## MgAlF5 in #15
ML-r2SCAN meta-GGA results
ε∞ (r2SCAN): 1.92

## Cs2NaMnO4 in P21/m
ML-HSE06 hybrid DFT results
ion-clamped dielectric constant: 2.92

## Cu3Zn2O5 in P222
ML-r2SCAN meta-GGA results
ion-clamped dielectric constant: 6.27

## TlAlSc2Si3O11 in #14
ML-r²SCAN and r²SCAN+rVV10 results
ion-clamped dielectric constant: 3.22

## Ga4ZnO7 in #146
ML-r2SCAN meta-GGA results
ε∞ (r2SCAN): 3.47

## CaPbC2O6 in #2
ML-r2SCAN meta-GGA results
ε∞ (r2SCAN): 3.26

## Sn4B6O13 in #157
ML-HSE06, on the structure from r²SCAN+U results
ion-clamped dielectric constant: 3.73

## Li2HgSiSeS3 in Cm
ML-r2SCAN meta-GGA results
ion-clamped dielectric constant: 5.28

## P9H18WC9NO8 in #160
ML-r2SCAN meta-GGA results
ε∞ (r2SCAN): 3.22

## Al2BaC2 in #164
ML-r2SCAN meta-GGA results
ion-clamped dielectric constant: 9.9

## Be2SiGeTe3As6 in #82
ML-r2SCAN meta-GGA results
ε∞ (r2SCAN): 12.8

## Te2RuF8 in #146
ML-HSE06 hybrid DFT results
ion-clamped dielectric constant: 2.90

## Sc3TmK2Si2S11 in #146
ML-HSE06 hybrid DFT results
ion-clamped dielectric constant: 4.77

## BiCs3Se3 in #198
ML-HSE06 hybrid DFT results
ion-clamped dielectric constant: 4.01

## RbVO3 in C2/c
ML-r2SCAN meta-GGA results
ε∞ (r2SCAN): 2.85

## TlNaC10NF15 in #4
ML-HSE06 hybrid DFT results
ion-clamped dielectric constant: 2.21

## In2CaAs2 in #166
ML-r2SCAN meta-GGA results
ion-clamped dielectric constant: 12.5

## SrCsCl3 in #221
ML-HSE06 hybrid DFT results
ion-clamped dielectric constant: 2.49

## PIO5 in Cc
ML-r2SCAN meta-GGA results
ε∞ (r2SCAN): 3.82

## K2Te2 in Pbam
ML-r2SCAN meta-GGA results
ε∞ (r2SCAN): 5.55

## CrSr3Ge2O9 in #12
ML-HSE06 hybrid DFT results
ion-clamped dielectric constant: 4.75

## ZrK2TeO6 in #225
ML-r2SCAN meta-GGA results
ε∞ (r2SCAN): 3.94

## Cu2Al2Ca3O4F8 in #2
ML-r²SCAN and HSE06 results
ion-clamped dielectric constant: 2.59

## Al2SbP in #115
ML-HSE06 hybrid DFT results
ion-clamped dielectric constant: 8.7

## AcBeKF6 in #11
ML-r2SCAN meta-GGA results
ion-clamped dielectric constant: 2.17

## AgCu7Mg12S16 in #156
ML-r2SCAN meta-GGA results
ion-clamped dielectric constant: 5.58

## SnSc2S4 in #63
ML-HSE06 hybrid DFT results
ion-clamped dielectric constant: 8.6

## Rb8Zn11GeS16 in C2
ML-HSE06+D3 results
ion-clamped dielectric constant: 4.17

## TaCrSr2O6 in #87
ML-HSE06 hybrid DFT results
ion-clamped dielectric constant: 4.39

## CuY2FrS4 in #5
ML-r2SCAN meta-GGA results
ε∞ (r2SCAN): 5.71

## Sr2H3PO8Se in #7
ML-r2SCAN meta-GGA results
ion-clamped dielectric constant: 2.67

## CsTl2MnCl5 in P321
ML-r²SCAN+U+rVV10 and HSE06 results
ion-clamped dielectric constant: 3.28